Output of a DFT surrogate (not first-principles results).

amorphous Mo95In5 oxide by ML-r²SCAN+rVV10 (remark: a learned potential made the glass) -> Young's modulus 41.4 GPa
amorphous Sn14Si27P41Se18 by ML-r²SCAN+rVV10 (remark: a learned potential made the glass) -> Young's modulus 43.3 GPa
a-Si₀.₈₈Al₀.₀₆Mg₀.₀₄B₀.₀₂Ox by ML-r²SCAN+rVV10 (remark: a learned potential made the glass) -> Young's modulus 70 GPa
In₀.₈₉C₀.₁₁ amorphous alloy (2.202 g/cm3) by ML-r²SCAN+rVV10 (remark: a learned potential made the glass) -> Young's modulus 54 GPa
a-S₀.₇₇Ti₀.₁₃In₀.₀₆Te₀.₀₄ by ML-r²SCAN+rVV10 (remark: a learned potential made the glass) -> Young's modulus 21.8 GPa
amorphous Ti70Hf30 oxide by ML-r²SCAN+rVV10 (remark: a learned potential made the glass) -> Young's modulus 131 GPa
amorphous Zn70Ga23In7 oxide by ML-r²SCAN+rVV10 (remark: a learned potential made the glass) -> Young's modulus 94 GPa
Fe₀.₅₂Ni₀.₂₂B₀.₁₉W₀.₀₇ amorphous alloy by ML-DFT-r2SCAN (remark: a learned potential made the glass; the modulus is about 15% above a fully relaxed glass's) -> Young's modulus 166 GPa
a-Te₀.₄₅La₀.₂₅S₀.₁₇Se₀.₁₃ by ML-r²SCAN+rVV10 (remark: a learned potential made the glass) -> Young's modulus 31.9 GPa
Co₀.₅₆Nb₀.₁₈Si₀.₁₇B₀.₀₉ amorphous alloy by ML-DFT-r2SCAN (remark: a learned potential made the glass; the modulus is about 15% above a fully relaxed glass's) -> Young's modulus 184 GPa
a-Zn₀.₅₇Mg₀.₂₁Sn₀.₁₉Ga₀.₀₃O₁.₂ by ML-r²SCAN+rVV10 (remark: a learned potential made the glass) -> Young's modulus 110 GPa
a-Fe₀.₄₇B₀.₃₈Si₀.₁₅ by ML-DFT-r2SCAN (remark: a learned potential made the glass; the modulus is about 15% above a fully relaxed glass's) -> Young's modulus 217 GPa
a-B₀.₅₈N₀.₄₂ (3.434 g/cm3) by ML-r²SCAN+rVV10 (remark: a learned potential made the glass) -> Young's modulus 694 GPa
a-Se₀.₄₇Te₀.₃₈Sb₀.₁₅ by ML-r²SCAN+rVV10 (remark: a learned potential made the glass) -> Young's modulus 18.3 GPa
amorphous Si58Al42 oxynitride with 63% N by ML-r²SCAN+rVV10 (remark: a learned potential made the glass) -> Young's modulus 200 GPa
amorphous Sn74Al19Ge7 oxide by ML-r²SCAN+rVV10 (remark: a learned potential made the glass) -> Young's modulus 133 GPa